Surrogate-model predictions

tetragonal NbAs(101)/hexagonal VB2(10-11) | surrogate r2SCAN+rVV10 | interfacial work of separation 2.5 J/m²
rhombohedral RbTmS2(0001)/NaCl-type KI(110) | surrogate r2SCAN+rVV10 | interfacial work of separation 0.25 J/m²
tetragonal Rb2CaH4(001)/cubic BP(110) | surrogate r2SCAN+rVV10 | interfacial work of separation 0.39 J/m²
cubic GeTe(100)/cubic CuCl(100) | surrogate r2SCAN+rVV10 | interfacial work of separation 0.49 J/m²
monoclinic TiS3(001)/orthorhombic InOF(100) | surrogate r2SCAN+rVV10 | interfacial work of separation 0.34 J/m²
Pnma PtSi(101) on I41/amd HfSiO4(101) | surrogate r2SCAN+rVV10 (remark: this method failed a lab check: work of separation) | interfacial work of separation 1.14 J/m²
Fm-3m TaN(100) on I-4 ZnGa2Te4(100) | surrogate r2SCAN+rVV10 (remark: this method failed a lab check: work of separation) | interfacial work of separation 0.75 J/m²
P-3m1 Rb2PtC2(10-10) on Fm-3m NaCl(110) | surrogate r2SCAN+rVV10 | interfacial work of separation 0.37 J/m²
Ga(010) in contact with LaGaO3(100) | surrogate r2SCAN+rVV10 (remark: this method failed a lab check: a work of adhesion's change between two substrates) | interfacial work of separation 1.24 J/m²
Fd-3m Si(100) on Fd-3m C(100) | surrogate r2SCAN+rVV10 | interfacial work of separation 4.54 J/m²
cubic LaAlO3(110)/TiO2(112) (I4_1/amd) | surrogate r2SCAN+rVV10 | interfacial work of separation 2.02 J/m²
Imma BaAg2(011) on P41212 Ti5Si4(100) | surrogate r2SCAN+rVV10 | interfacial work of separation 1.68 J/m²
B2 YbIn(110)/cubic ZnS(110) | surrogate r2SCAN+rVV10 (remark: this method failed a lab check: work of separation) | interfacial work of separation 1.41 J/m²
I4/mcm V5Si3(100) on Fm-3m SrS(100) | surrogate r2SCAN+rVV10 (remark: this method failed a lab check: work of separation) | interfacial work of separation 1.37 J/m²
cubic HoTl(111)/hexagonal C(0001) | surrogate r2SCAN+rVV10 | interfacial work of separation 0.74 J/m²
tetragonal ZnGeAs2(110)/trigonal CaMg2Sb2(0001) | surrogate r2SCAN+rVV10 | interfacial work of separation 0.79 J/m²
trigonal Nd2O2Se(0001)/scheelite-type CaZnF4(001) | surrogate r2SCAN+rVV10 | interfacial work of separation 1.17 J/m²
Pm-3m SrMg(111) on Pm-3m YPd3(111) | surrogate r2SCAN+rVV10 | interfacial work of separation 2.62 J/m²
orthorhombic Ca2Ga2O5(010)/monoclinic Sr2B2O5(101) | surrogate r2SCAN+rVV10 | interfacial work of separation 1.03 J/m²
orthorhombic BiVO4(010)/orthorhombic perovskite NaMgF3(001) | surrogate r2SCAN+rVV10 | interfacial work of separation 0.74 J/m²
monoclinic La2Si2O7(001)/zircon-type YVO4(110) | surrogate r2SCAN+rVV10 | interfacial work of separation 0.99 J/m²
fcc Cu(100)/tetragonal Pd4S(100) | surrogate r2SCAN+rVV10 | interfacial work of separation 3.37 J/m²
cubic HfRu(110)/rhombohedral CaCN2(01-12) | surrogate r2SCAN+rVV10 (remark: this method failed a lab check: work of separation) | interfacial work of separation 1.21 J/m²
P63/m Sr3GaN3(0001) on Pc Ag2ZnSiS4(010) | surrogate r2SCAN+rVV10 | interfacial work of separation 0.93 J/m²